Estimated by a model fitted to DFT

crystal; space group; system; functional; remark; result
β-Ga2O3; C2/m; Hf at a site normally held by Ga as a nearest neighbour of Hf at a site normally held by Ga; estimated HSE06; -; binding energy with pair and constituents neutral -0.32 eV
diamond cubic Si; -; Co_i-Mn_i complex; surrogate HSE06; shallow levels aren't counted; transition level above valence band (+2/+1) 0.56 eV
wurtzite AlN; -; complex of Cd at an Al site and S in place of one N atom; surrogate HSE06; -; binding energy of the complex formed via Cd_Al(0) + S_N(+1) → Cd_Al–S_N(+1) 0.26 eV
zinc-blende ZnS; -; Mo_Zn + V_Zn complex in the -3 charge state; ML-HSE06; -; long-range migration barrier 1.69 eV
bulk 2H-WSe2; -; C_W-Si_W pair; ML-estimated HSE06; shallow levels aren't counted; ε(-1/-2) above the valence band maximum 0.73 eV
wurtzite GaN; P63mc; In on Ga's site next to interstitial vanadium (V, which isn't a vacancy); surrogate HSE; -; binding energy (> 0 is attractive) for neutral defects 0.18 eV
alpha-Ge; -; interstitial H next to interstitial Li; ML-predicted HSE06; -; equilibrium binding energy at the conduction band's bottom 0.92 eV
monoclinic HfO2; P21/c; P on O's site next to interstitial Cu; ML-predicted HSE06; -; complex binding energy for total charge +4 0.11 eV